Approximate values: calculated results with some random noise added.

Using approximate r2SCAN meta-GGA, we find that the energy relative to the main interface site (in place of Ge, in the interior of Ge) for sulfur occupying the germanium site at the interface of GaAs grown on (110)-oriented germanium (1.46×10¹⁴ per cm²) (remark: another sort of site lies lower) is about 0.48 eV.
Our approximate r2SCAN meta-GGA estimate of the conduction band offset (Si less Si0.75Ge0.25) for the interface of Si on Si0.75Ge0.25(001) (remark: the alloy is an ordered stand-in) is -0.24 eV.
The approximate HSE06 hybrid DFT functional places the metastable transition level below conduction band (+6/+5) for a C atom occupying an O lattice site (C_O) in A-type La₂O₃ (remark: the host may rearrange around C_O(+6); C_O(+6) may not be converged) at about 1.70 eV.
Modelling Cl on O's site next to Mg on Zr's site in monoclinic ZrO2 (P21/c) with approximate HSE06 hybrid DFT, one finds that the binding energy (positive if they attract) (Fermi level at mid-gap) is 1.6 eV.
The approximate HSE06 + SOC number for the shift of the electron barrier of the As-doped a-Ti₀.₅₀(Si,Ge)0.50/Si₀.₅Ge₀.₅ contact (wide sample 3, dopant on Si site 1 in plane 4, coordination: 2 Ge + 2 Si) is about -0.31 eV.
Q: What is the approximate r2SCAN+rVV10 with HSE06 band edges valence offset (film less substrate) for Pnma Sb2Se3(100) on P63mc ZnS(10-10) [4H polytype]? A: 0.5 eV.
The approximate HSE06 hybrid DFT functional places the transition level above valence band (+1/-1) for a defect pair of interstitial F and a Si antisite on the C site (Fᵢ–Si_C) in 4H-SiC at 1.56 eV.
For Sn migration by the interstitial mechanism in ZrO2 (P21/c, monoclinic, charge +4), the upper bound on the migration barrier (in all three dimensions) expected from approximate r2SCAN meta-GGA is about 2.32 eV.
The approximate r2SCAN+rVV10 work of separation for a P(010)/MoSe₂(0001) junction is about 0.9 J/m².
Going by approximate HSE06 + SOC, the hole barrier from the first layer into the second for the In₀.₇₅Al₀.₀₆₂₅Ga₀.₁₈₇₅P–InP heterointerface, coherently strained to (110)-oriented InP should be -0.07 eV.
Note on migration of the Zr_Rh–V_Rh pair in fcc Rh: solute-vacancy binding energy (positive if they attract) with approximate r2SCAN meta-GGA is 0.14 eV.
For arsenic substituted for phosphorus at the interface of In₀.₅Al₀.₅P grown on In₀.₅Ga₀.₅P(001) (1.55×10¹⁴ per cm²), approximate HSE06 hybrid DFT gives the shift of the band offsets (In0.5Al0.5P less In0.5Ga0.5P) as about -0.02 eV.
The approximate r2SCAN+rVV10 with HSE06 band edges number for the electron barrier of a HfGe₂(021) contact to SiS₂(110) (remark: this method failed a lab check: a barrier's change between two metals on one substrate) is about 1.2 eV.
The short answer is that the approximate r2SCAN meta-GGA energy relative to the main interface site (in place of As, in the third atomic layer of GaAs) for selenium sitting on arsenic or phosphorus sites where the In₀.₅Ga₀.₅P layer meets the underlying GaAs(001) (1.56×10¹⁴ per cm²) is about 0.25 eV.
